Q: What does ML-r2SCAN+rVV10 give for Ir₄GaInK₆Se₆S₆ in C2/m?
A: The m_h* is 1.51 m_e.

Task: estimate the ML-r2SCAN result for Bi₄CsF₁₃ in P1.
Answer: m_h* 8.1 m_e

Task: estimate the ML-r2SCAN+rVV10 result for Cs2SiCl6 in Fm-3m.
Answer: m_h* 2.83 m_e

Task: estimate the ML-r2SCAN result for SnIn₂F₈ in C2/m.
Answer: m_h* 2.66 m_e